HCrS$_{2}$O$_{8}$ (space group C2/c, monoclinic) by ML-r2SCAN+U → isochoric specific heat capacity (298 K) 0.710 J/g·K
La2TcO5 (space group I4/m) by ML-r²SCAN → isochoric specific heat capacity (298 K) 0.355 J/g·K
Cu2Ta3HfSe8 (space group R-3m) by ML-r²SCAN → isochoric specific heat capacity (298 K) 0.225 J/g·K
SrFe$_{2}$N$_{2}$ (space group I4/mmm, tetragonal) by ML-r²SCAN → isochoric specific heat capacity (298 K) 0.446 J/g·K
RbH$_{3}$PO$_{3}$F (space group P2$_{1}$/c, monoclinic) by ML-r²SCAN → isochoric specific heat capacity (298 K) 0.666 J/g·K
AgCo$_{5}$Se$_{8}$ (space group P$\bar{6}$m2, hexagonal) by ML-r²SCAN → isochoric specific heat capacity (298 K) 0.314 J/g·K
ScBe$_{3}$CdBiSe$_{7}$ (space group P$\bar{1}$, triclinic) by ML-r2SCAN+rVV10 → isochoric specific heat capacity (298 K) 0.303 J/g·K
palladium dioxide (space group P$\bar{3}$m1, trigonal) by ML-r2SCAN+U+rVV10 → isochoric specific heat capacity (298 K) 0.378 J/g·K
V$_{3}$AsTe$_{3}$ (space group Cmm2, orthorhombic) by ML-r²SCAN → isochoric specific heat capacity (298 K) 0.270 J/g·K
Sr$_{7}$Sc$_{7}$Cu$_{7}$As$_{4}$S$_{25}$ (space group Cmcm, orthorhombic) by ML-r²SCAN → isochoric specific heat capacity (298 K) 0.462 J/g·K
AgVMoS$_{4}$ (space group P2, monoclinic) by ML-r²SCAN → isochoric specific heat capacity (298 K) 0.405 J/g·K
Ca5Ta10Te12O18 (space group C2/c) by ML-r²SCAN → isochoric specific heat capacity (298 K) 0.247 J/g·K
PtCuGe (space group Pnma, orthorhombic) by ML-r²SCAN → isochoric specific heat capacity (298 K) 0.218 J/g·K
CaLuCrO$_{4}$ (space group I4mm, tetragonal) by ML-r2SCAN+U → isochoric specific heat capacity (298 K) 0.412 J/g·K
Ba$_{6}$Ta$_{4}$ZnCuO$_{18}$ (space group P$\bar{3}$m1, trigonal) by ML-r²SCAN → isochoric specific heat capacity (298 K) 0.311 J/g·K
ZnAlAsS (space group Pca2$_{1}$, orthorhombic) by ML-r²SCAN → isochoric specific heat capacity (298 K) 0.444 J/g·K